Estimates, from a fitted model

# ML-estimated band gap [eV]; ML-estimated formation enthalpy per atom [eV/atom]; ML-estimated polycrystalline Young's modulus [gigapascals]; ML-estimated volume per atom [Å³]
BeS₀.₉₅W₀.₀₅O₄ 5.17 -2.05 66 11.92
NaSb₀.₂P₀.₈ 1.30 -0.43 35 23.7
Cs₂MgGe₁.₈Si₁.₂Se₈ 2.26 -0.90 27 30.8
Ti0.9Sn0.1O2 3.20 -3.13 260 10.72
KSb₀.₉₉₀₈Cr₀.₀₀₉₂Te₂ 0.51 -0.55 30 35.5
As₃CN₂Cl₁₃ (P2₁, No. 4) 3.95 -0.44 12 26.2
MnCu₂Ge₂Se₆ 1.51 -0.42 52 23.1
Ce₃Dy₃Ge₂Se₁₁ 1.20 -1.74 79 25.3
Ga0.97In0.03AsO4 5.16 -1.79 57 13.59
Si₀.₈₅Sr₀.₁₅O₂ 6.94 -3.15 130 12.57
lead gold oxide (PbAu₂O₄) 1.73 -0.52 90 14.31
KYMo2O8 3.81 -2.54 67 14.64
TlH4I4N 2.20 -0.31 12 26.0
vanadium potassium sulfide (V₄K₂S₁₁) (C2/m, No. 12) 0.89 -0.98 32 22.1
ytterbium gadolinium molybdenum oxide (Yb₃Gd₃MoO₁₂) 3.28 -3.49 190 13.33
GeSe₀.₂₅O₀.₇₅ 1.84 -1.05 54 18.20
yttrium germanide (YGe₆₆) 0.70 -0.01 100 22.8
europium yttrium silver selenide (EuYAgSe₃) 1.79 -1.72 66 25.4
Sr2Si3Se3 1.49 -1.18 67 25.9
BiTe₀.₉₅Sn₀.₀₅Br 0.61 -0.44 27 34.1
cobalt nickel oxide (Co₁.₄₂Ni₁.₅₈O₄) 1.13 -1.29 170 9.48
Sr2Sn0.02Pb0.98 0.38 -0.62 34 38.7
praseodymium tungsten oxide (Pr₂W₄O₁₁) 1.05 -2.61 170 12.91
SnS₀.₆Se₁.₄ 1.39 -0.46 49 25.0